Predictions of a model fitted to DFT for real and hypothetical materials.

Sr3SbAs (No. 14), point defect Ge_{Sb} by ML-r2SCAN+rVV10 with HSE06 band edges (remark: further charges may be stable) => acceptor ionization energy (0/-1) 0.63 eV